Machine-learning estimates for materials that may not exist.

ML-HSE06 hybrid DFT run on Sc2Zr3O4N2I4 (space group P-3m1) finished: predicted band gap = 1.66 eV